an a-La₀.₆Zr₀.₄O₁.₇/gallium nitride gate stack was studied in ML-r2SCAN with hybrid band edges (remark: a learned potential made the glass; this method failed a lab check), where its conduction band offset (La₀.₆Zr₀.₄O₁.₇ minus GaN) equals 1.72 eV.

Within ML-r2SCAN with hybrid band edges, an a-Dy₀.₉Pr₀.₁O₁.₉₅/indium arsenide gate stack (remark: a learned potential made the glass; this method failed a lab check; 4f levels left out) is found to have a conduction band offset (Dy₀.₉Pr₀.₁O₁.₉₅ minus InAs) of 3.22 eV.

Within ML-r2SCAN with hybrid band edges, amorphous Nb0.7Y0.3O2.2 on 4H-SiC (remark: a learned potential made the glass; this method failed a lab check) is found to have a conduction band offset (Nb₀.₇Y₀.₃O₂.₂ minus 4H-SiC) of -0.26 eV.

Within ML-r2SCAN with hybrid band edges, amorphous Mg2Nb2O7 on SiGe3 (remark: a learned potential made the glass; this method failed a lab check) is found to have a conduction band offset (Mg₂Nb₂O₇ minus SiGe₃) of 1.36 eV.

Within ML-r2SCAN with hybrid band edges, an a-Ti₀.₈Zr₀.₂O₂/1L-MoTe₂ gate stack (remark: a learned potential made the glass; this method failed a lab check) is found to have a conduction band offset (Ti₀.₈Zr₀.₂O₂ minus MoTe₂) of 0.03 eV.

an a-Mg₀.₆Hf₀.₄O₁.₄/4H-SiC gate stack was studied in ML-r2SCAN with hybrid band edges (remark: a learned potential made the glass; this method failed a lab check), where its conduction band offset (Mg₀.₆Hf₀.₄O₁.₄ minus 4H-SiC) equals 0.53 eV.

Within ML-r2SCAN with hybrid band edges, amorphous Sc0.6Nb0.4O1.16N0.5 on GaN (remark: a learned potential made the glass; this method failed a lab check) is found to have a conduction band offset (Sc₀.₆Nb₀.₄O₁.₁₆N₀.₅ minus GaN) of 0.55 eV.

Within ML-r2SCAN with hybrid band edges, an a-TaO₂.₁₄N₀.₂₄/silicon gate stack (remark: a learned potential made the glass; this method failed a lab check) is found to have a conduction band offset (Ta₁O₂.₁₄N₀.₂₄ minus Si) of 0.48 eV.

an a-Hf₀.₈Nd₀.₂O₁.₉/silicon gate stack was studied in ML-r2SCAN with hybrid band edges (remark: a learned potential made the glass; this method failed a lab check; 4f levels left out), where its conduction band offset (Hf₀.₈Nd₀.₂O₁.₉ minus Si) equals 1.62 eV.

amorphous Tm2O3 on 4H-SiC was studied in ML-r2SCAN with hybrid band edges (remark: a learned potential made the glass; this method failed a lab check; 4f levels left out), where its conduction band offset (Tm₂O₃ minus 4H-SiC) equals -0.08 eV.

amorphous N0.8Ta0.2O2.5 on 4H-SiC was studied in ML-r2SCAN with hybrid band edges (remark: a learned potential made the glass; this method failed a lab check), where its conduction band offset (N₀.₈Ta₀.₂O₂.₅ minus 4H-SiC) equals 1.63 eV.

amorphous Si0.9Nd0.1O1.95 on GaSb was studied in ML-r2SCAN with hybrid band edges (remark: a learned potential made the glass; this method failed a lab check; 4f levels left out), where its conduction band offset (Si₀.₉Nd₀.₁O₁.₉₅ minus GaSb) equals 3.63 eV.